Properties predicted by machine learning for real and hypothetical materials (not calculations):

crystal	symmetry	system	functional	remark	result
LaGaO3	Pm-3m	neutral Ga vacancy, Ga-rich	ML-r2SCAN	-	formation energy E$_f$ 8.59 eV
Y$_{36}$Mo$_5$SeO$_{72}$	No. 2	-	ML-HSE06	-	predicted energy band gap 3.61 eV
Ta$_2$C (01$\bar{1}$1)/CaO (100) contact	-	-	ML-r2SCAN+rVV10 with HSE06 band edges	this method failed a lab check	electron injection barrier 1.63 eV
ScAgPo2	P3m1	(11-20) surface	ML-r2SCAN	-	γ$_{surf}$ 0.31 J/m²
P63mc InN(10-10) on R-3m BaZrSb2(10-14)	-	-	ML-r2SCAN+rVV10 with HSE06 band edges	-	valence-band offset (film minus the substrate) -1.21 eV
(113) Fe$_8$NiRh$_3$ surface	No. 123	-	ML-r2SCAN	-	workfunction 4.67 eV
GeSe (100) grown on cubic CuI (111)A	-	-	ML-r2SCAN+rVV10 with HSE06 band edges	-	valence-band offset (film minus the substrate) -0.16 eV
La$_3$ScO$_6$	No. 148	-	ML-r2SCAN	-	ε$_{inf}$ 4.08